Learned estimates of DFT results for materials that may not exist (not simulated directly).

| crystal | symmetry | system | functional | remark | result |
|---|---|---|---|---|---|
| La1 Na1 S2 | #141 | - | ML-r²SCAN | - | high-frequency dielectric constant ε_∞ (r2SCAN) 4.9 |
| P63/mmc Ru(0001) on Pmc21 AlInN2(110) [wurtzite (10-10)] | - | - | ML-r²SCAN+rVV10 | this method failed a lab check | work of separation 2.7 J/m2 |
| Al | P63/mmc | dilute Ta solute | ML-r²SCAN | - | E_sol relative to the pure solute element -0.5 eV |
| Si(110) contacted by MoB2(10-14), fit 2 | - | - | ML-r²SCAN+rVV10 with HSE06 band edges | this method failed a lab check | Schottky barrier height for electrons 0.5 eV |
| Ge/a-Ti0.9Ba0.1O1.9 interface | - | - | ML-r²SCAN with hybrid band edges | a learned potential made the glass; this method failed a lab check | conduction-band offset ΔE_c (barrier for electrons) 1.3 eV |
| Al0.125Ga0.875As/In0.5Ga0.5As0.1875P0.8125 on Al0.5625Ga0.4375As(001) | - | - | ML-HSE06+SOC | this method failed a lab check | conduction-band offset (In0.5Ga0.5As0.1875P0.8125 minus Al0.125Ga0.875As) 0.0 eV |
| glassy Si0.69Mg0.26Al0.05O1.715 | - | - | ML-r²SCAN | a learned potential made the glass | per-atom formation energy -2.9 eV atom⁻¹ |
| ordered ScSe0.2S0.8 (001) | #71 | - | ML-r²SCAN | - | work function φ 2.9 eV |
| Na1 Nb5 O8 | #14 | - | ML-r²SCAN | - | shear elastic modulus 84 GPa |
| glassy Mg0.73Al0.27O1.135 | - | - | ML-r²SCAN | a learned potential made the glass | predicted bandgap with tail states 3.5 eV |
| ThS2I2 | C2/m | at 300 K | ML-r²SCAN+rVV10 | - | lattice thermal conductivity without isotope scattering 1.4 W m-1 K-1 |
| TiAl(101) on B-terminated HfB2(0001) (aluminium diboride type) | - | - | ML-r²SCAN+rVV10 | this method failed a lab check | work of separation 5.4 J/m2 |